Learned estimates of DFT results (not first-principles results).

When rhombohedral NaAcS2 (space group R-3m) is calculated with ML-r2SCAN meta-GGA, the lattice contribution to the thermal conductivity at room temperature (directional average, single isotope per element, r2SCAN + BTE) is 2.12 W m⁻¹ K⁻¹.
We ran ML-r²SCAN+rVV10 on tetragonal Rb3YSc2Te6 (space group I4mm) and found that its lattice contribution to the thermal conductivity at room temperature (directional average, single isotope per element, r2SCAN + BTE) is 1.36 W m⁻¹ K⁻¹.
When Mg31WC48 (space group Cm) is calculated with ML-r²SCAN+rVV10, the lattice contribution to the thermal conductivity at room temperature (directional average, single isotope per element, r2SCAN + BTE) is 11.1 W m⁻¹ K⁻¹.
When CdInPS (space group R3m) is calculated with ML-r2SCAN meta-GGA, the lattice contribution to the thermal conductivity at room temperature (directional average, single isotope per element, r2SCAN + BTE) is 19.0 W m⁻¹ K⁻¹.
When orthorhombic Sr3In2As4 (space group Pnnm) (at T = 300 K) is calculated with ML-r²SCAN+rVV10, the phonon thermal conductivity of the isotopically pure crystal is 2.14 W m⁻¹ K⁻¹.
When orthorhombic Mg3Cd9Fe4Te12Se6 (space group Pmn2_1) (temperature: 300) is calculated with ML-r²SCAN+rVV10, the lattice contribution to the thermal conductivity at room temperature (directional average, single isotope per element, r2SCAN + BTE) is 2.02 W m⁻¹ K⁻¹.
When RbGdMgSe3 (space group Cmcm) (at 300 K) is calculated with ML-r²SCAN+rVV10, the phonon thermal conductivity of the isotopically pure crystal is 1.45 W m⁻¹ K⁻¹.
We ran ML-r²SCAN+rVV10 on trigonal Sr19Y4Ga3P3O25 (space group P-3m1) and found that its lattice contribution to the thermal conductivity at room temperature (directional average, single isotope per element, r2SCAN + BTE) is 2.95 W m⁻¹ K⁻¹.
When orthorhombic BaSrCdSbP (space group Cmc2_1) (at T = 300 K) is calculated with ML-r²SCAN+rVV10, the phonon thermal conductivity of the isotopically pure crystal is 1.71 W m⁻¹ K⁻¹.
When YAlSF4 (space group P-1) (at 300 K) is calculated with ML-r²SCAN+U, the phonon thermal conductivity of the isotopically pure crystal is 3.3 W m⁻¹ K⁻¹.
We ran ML-r2SCAN meta-GGA on tetragonal Be2SiO4 (space group I-42d) (temperature: 300) and found that its lattice contribution to the thermal conductivity at room temperature (directional average, single isotope per element, r2SCAN + BTE) is 84 W m⁻¹ K⁻¹.
When SrTb2Mg7Be7S18 (space group P3) is calculated with ML-r2SCAN meta-GGA, the lattice contribution to the thermal conductivity at room temperature (directional average, single isotope per element, r2SCAN + BTE) is 3.3 W m⁻¹ K⁻¹.
When orthorhombic FeV(CO3)2 (space group C222) (at T = 300 K) is calculated with ML-r²SCAN+U, the phonon thermal conductivity of the isotopically pure crystal is 6.8 W m⁻¹ K⁻¹.
When Mg21Al2O24 (space group C2/m) is calculated with ML-r2SCAN meta-GGA, the lattice contribution to the thermal conductivity at room temperature (directional average, single isotope per element, r2SCAN + BTE) is 24.4 W m⁻¹ K⁻¹.
We ran ML-r2SCAN meta-GGA on rhombohedral BaAs10 (space group R3c) (at T = 300 K) and found that its phonon thermal conductivity of the isotopically pure crystal is 0.89 W m⁻¹ K⁻¹.
When monoclinic Rb3Ag2GaS4 (space group P2_1/c) is calculated with ML-r²SCAN+rVV10, the lattice contribution to the thermal conductivity at room temperature (directional average, single isotope per element, r2SCAN + BTE) is 0.38 W m⁻¹ K⁻¹.
When orthorhombic Cu2CdSiSeS3 (space group Pmn2_1) is calculated with ML-r²SCAN+D4, the lattice contribution to the thermal conductivity at room temperature (directional average, single isotope per element, r2SCAN + BTE) is 3.5 W m⁻¹ K⁻¹.
When monoclinic LiAsP2O7 (space group C2) is calculated with ML-r2SCAN meta-GGA, the lattice contribution to the thermal conductivity at room temperature (directional average, single isotope per element, r2SCAN + BTE) is 1.64 W m⁻¹ K⁻¹.
We ran ML-r2SCAN meta-GGA on monoclinic SrCuScS3 (space group C2/m) (at T = 300 K) and found that its phonon thermal conductivity of the isotopically pure crystal is 2.47 W m⁻¹ K⁻¹.
We ran ML-r²SCAN+U on Eu2Gd2CuTe2O14 (space group P21) (at 300 K) and found that its phonon thermal conductivity of the isotopically pure crystal is 3.6 W m⁻¹ K⁻¹.
We ran ML-r²SCAN+U on orthorhombic Ba2Gd2O5 (space group Imma) (at T = 300 K) and found that its phonon thermal conductivity of the isotopically pure crystal is 2.15 W m⁻¹ K⁻¹.
When Rb2BeSnTe4 (space group I-42m) is calculated with ML-r²SCAN+rVV10, the lattice contribution to the thermal conductivity at room temperature (directional average, single isotope per element, r2SCAN + BTE) is 1.48 W m⁻¹ K⁻¹.
We ran ML-r2SCAN meta-GGA on orthorhombic Sr2AlAsSe2 (space group Cmc2_1) (temperature: 300) and found that its lattice contribution to the thermal conductivity at room temperature (directional average, single isotope per element, r2SCAN + BTE) is 1.97 W m⁻¹ K⁻¹.
When rhombohedral BeZn4S5 (space group R-3c) is calculated with ML-r²SCAN+rVV10, the lattice contribution to the thermal conductivity at room temperature (directional average, single isotope per element, r2SCAN + BTE) is 12.2 W m⁻¹ K⁻¹.